Estimates from a network trained on simulations for materials that may not exist (not first-principles results)

[ML-r2SCAN and r2SCAN+rVV10] USe₂F₂ [R3̄m]: optical permittivity ε_opt = 6.39
[ML-HSE06 hybrid DFT] Al₁₂Re₂Ge₄O₂₉ [P1̄]: optical permittivity ε_opt = 3.50
[ML-r2SCAN with HSE06's shift] a-Te₂₇.₄La₅.₁Si₁.₇O₆₅.₈ (remark: a learned potential made the glass; this method failed a lab check): predicted Tauc band gap = 3.69 eV
[ML-r2SCAN with HSE06 band edges] Pd₃Sn contact to Ge(111) (remark: this method failed a lab check): n-type barrier height = 0.65 eV
[ML-HSE06 hybrid DFT] CsCa₂ZnPt₂O₃ [Immm]: predicted Eg = 0.00 eV
[ML-r2SCAN meta-GGA] Sr3La3Y2MgAlO13 [P-1]: hole effective mass = 3.6 m_0
[ML-r2SCAN with HSE06 band edges] Au₂Ga contact to diamond(110) (remark: this method failed a lab check): n-type barrier height = 4.08 eV
[ML-r2SCAN+rVV10] Re(0001)/Si₃N₄(0001) (α-silicon nitride type) interface (remark: this method failed a lab check): W_sep = 2.66 J/m^2
[ML-HSE06 hybrid DFT] HgIn4P4S [R3m], Tb on Hg's site (remark: further charges may be stable; 4f levels left out): transition level ε(0/+) measured from the VBM = 1.17 eV
[ML-r2SCAN+U] Ca₃MoO₆ [Ia3̄], neutral Mo vacancy defect, under molybdenum-rich conditions: E_form = 14.65 eV
[ML-DFT (PBEsol)] Lu₃Mg₄ [P6₃/m]: heat of formation = 0.01 eV per atom
[ML-r2SCAN+U] Li₄ScNbO₆ [C2]: effective mass of electrons = 1.83 m_0
[ML-r2SCAN with HSE06 band edges] Ca₂In contact to In₂AsP(001) (remark: this method failed a lab check): n-type barrier height = -0.41 eV
[ML-r2SCAN meta-GGA] a-SiO₂/a-HfO₂ interface with W–Rb oxide interlayer (cation ratio 75:25) (remark: a learned potential made the glass; this method failed a lab check; the HfO2 is largely crystalline): change in threshold voltage = -0.877 V
[ML-r2SCAN meta-GGA] Ba₂Ir₃As₄ [Fmmm]: G = 29.7 GPa
[ML-r2SCAN meta-GGA] crystalline Pd/amorphous Al₂O₃ (remark: a learned potential made the glass; this method failed a lab check): gate electrode EWF = 5.33 eV
[an ML model of a dielectric-dependent hybrid + spin-orbit coupling] β-(AlₓIn₁₋ₓ)₂O₃ (x = 0.75)/β-AlInₓGa₁₋ₓO₃ (x = 0.5) heterojunction, (001) orientation, at the in-plane lattice constant of β-Ga₂O₃ (remark: this method failed a lab check): ΔEc (β-AlIn₀.₅Ga₀.₅O₃ relative to β-Al₁.₅In₀.₅O₃) = -0.68 eV
[ML-HSE06 + spin-orbit coupling] ZnS₀.₆₂₅Se₀.₀₆₂₅Te₀.₃₁₂₅/GaAs heterojunction, (001) orientation, at the in-plane lattice constant of In₀.₃₇₅Ga₀.₆₂₅As (remark: this method failed a lab check): ΔEv (ZnS₀.₆₂₅Se₀.₀₆₂₅Te₀.₃₁₂₅ relative to GaAs) = -0.55 eV
[ML-r2SCAN meta-GGA] InWN2 [Imma]: predicted Eg = 0.00 eV
[ML-r2SCAN+rVV10] NaIrI₄ [R3]: hole effective mass = 2.40 m_0
[ML-r2SCAN with HSE06 band edges] beta-NaFeO2-type CdGeN₂, Cd-site Er (remark: further charges may be stable; 4f levels left out): transition level ε(0/+) measured from the VBM = 2.21 eV
[ML-r2SCAN meta-GGA] SrLa₂GeB₁₂ [Immm], neutral La vacancy defect, under lanthanum-rich conditions: E_form = 5.01 eV
[ML-HSE06 hybrid DFT] KFeF₄·H₂O [C2/c], (110) facet, from the bulk band edges: valence band maximum below the vacuum level = 8.53 eV
[ML-r2SCAN meta-GGA] Mn₃CuAg₂Au₃ [R3̄m]: ħω_p = 5.22 eV